Surrogate-model predictions

- R-3m Ti5Al2C3(0001) on P-6m2 MoP(10-11): ML-predicted r²SCAN+rVV10 W<sub>sep</sub> 4.5 J m⁻²
- Pm-3n Nb<sub>3</sub>Au(100) deposited on P6/mmm TaB<sub>2</sub>(0001): ML-predicted r²SCAN+rVV10 W<sub>sep</sub> 4.95 J m⁻²
- Pm-3m YPt<sub>3</sub>(100) deposited on Fd-3m ZnRh<sub>2</sub>O<sub>4</sub>(100): ML-predicted r²SCAN+rVV10 (remark: this method failed a lab check: work of separation) W<sub>sep</sub> 3.76 J m⁻²
- Fm-3m Cu(111) deposited on Fdd2 Ag<sub>2</sub>O<sub>3</sub>(110): ML-predicted r²SCAN+rVV10 (remark: this method failed a lab check: work of separation) W<sub>sep</sub> 3.54 J m⁻²
- P4/mmm TaRu(101) deposited on Pm-3m LuMg(100): ML-predicted r²SCAN+rVV10 W<sub>sep</sub> 3.22 J m⁻²
- Fm-3m Pt(100) on Pnma SrNbO3(101): ML-predicted r²SCAN+rVV10 W<sub>sep</sub> 3.27 J m⁻²
- Cmce KO(110) deposited on P2<sub>1</sub>/c Ca<sub>3</sub>WO<sub>6</sub>(10-1): ML-predicted r²SCAN+rVV10 W<sub>sep</sub> 0.77 J m⁻²
- I4/mmm NbPd3(101) on Cmce Ga(111): ML-predicted r²SCAN+rVV10 W<sub>sep</sub> 3.45 J m⁻²
- P2<sub>1</sub>/m HfTe<sub>3</sub>(001) deposited on Pbcm CaNb<sub>2</sub>O<sub>4</sub>(100): ML-predicted r²SCAN+rVV10 (remark: this method failed a lab check: work of separation) W<sub>sep</sub> 1.18 J m⁻²
- P6<sub>3</sub>/mmc PdTe(10-10) deposited on P6<sub>3</sub>/mmc Mg(0001): ML-predicted r²SCAN+rVV10 W<sub>sep</sub> 1.37 J m⁻²
- Pm-3m YZn(111) deposited on Cmcm HfSi<sub>2</sub>(010): ML-predicted r²SCAN+rVV10 W<sub>sep</sub> 2.85 J m⁻²
- Fm-3m Au(111) deposited on C2/m In<sub>2</sub>Ge<sub>2</sub>O<sub>7</sub>(010): ML-predicted r²SCAN+rVV10 (remark: this method failed a lab check: work of separation) W<sub>sep</sub> 1.01 J m⁻²
- Sc(0001)/MoN(10−10) interface: ML-predicted r²SCAN+rVV10 (remark: this method has passed no lab check, and failed one on pairs that react) W<sub>sep</sub> 3.83 J m⁻²
- P4/mbm Mo3B2(100) on Fd-3m LiZn(111): ML-predicted r²SCAN+rVV10 W<sub>sep</sub> 2.88 J m⁻²
- R-3m Ti<sub>8</sub>C<sub>5</sub>(0001) deposited on P6/mmm TiB<sub>2</sub>(0001): ML-predicted r²SCAN+rVV10 W<sub>sep</sub> 8.49 J m⁻²
- Cmcm YGe(001) on P63/mmc Mg(0001): ML-predicted r²SCAN+rVV10 W<sub>sep</sub> 1.39 J m⁻²
- Fd-3m LaRu<sub>2</sub>(110) deposited on Fm-3m Al(111): ML-predicted r²SCAN+rVV10 W<sub>sep</sub> 3.37 J m⁻²
- R-3m TlErS<sub>2</sub>(0001) deposited on C2/m Zn<sub>2</sub>V<sub>2</sub>O<sub>7</sub>(110): ML-predicted r²SCAN+rVV10 W<sub>sep</sub> 0.27 J m⁻²
- P63/mmc PtSn(10-10) on Pm-3m FeNi3(110): ML-predicted r²SCAN+rVV10 W<sub>sep</sub> 2.83 J m⁻²
- P6<sub>3</sub>/mmc Zr(10-10) deposited on I4<sub>1</sub>md TaP(103): ML-predicted r²SCAN+rVV10 W<sub>sep</sub> 4.34 J m⁻²
- P2/c ScNbO<sub>4</sub>(110) deposited on P4/nmm PrOCl(001): ML-predicted r²SCAN+rVV10 W<sub>sep</sub> 0.42 J m⁻²
- Pmmn TaNi<sub>3</sub>(010) deposited on Fm-3m HoAs(100): ML-predicted r²SCAN+rVV10 W<sub>sep</sub> 2.69 J m⁻²
- F-43m NiMnSb(110) deposited on Pnnm Pd<sub>2</sub>B(101): ML-predicted r²SCAN+rVV10 W<sub>sep</sub> 2.48 J m⁻²
- Fm-3m Ir(111) deposited on Cmc2<sub>1</sub> K<sub>2</sub>S<sub>3</sub>(010): ML-predicted r²SCAN+rVV10 (remark: this method failed a lab check: work of separation) W<sub>sep</sub> 2.07 J m⁻²